Rough figures, taken from calculations and perturbed at random.

For the (1+/0) defect level above the top of the valence band of Be on Al's site next to Zr on Al's site in wurtzite AlN (P63mc), approximate PBE0 yields about 0.80 eV.
Q: What is the approximate r2SCAN+rVV10 with HSE06 band edges EF − Ev at the interface for Fm-3m Fe3Si(111)/P6_3/mmc InSe(0001) (remark: this method failed a lab check: a barrier's change between two metals on one substrate)? A: 0.11 eV.
For the migration energy in the (0 0 1) plane for K migration by the interstitial mechanism in MoS2 (P63/mmc, bulk 2H, charge +1) (remark: r2SCAN's barrier changed by -0.35 eV from the smaller supercell to the larger, so it may not be converged in the cell's size), the approximate DFT (r2SCAN) value is 1.1 eV.
The approximate r2SCAN with HSE06 band edges result for the EF − Ev at the interface of ScPd2Ga on Ge(001) (remark: this method failed its lab check) is 0.72 eV.
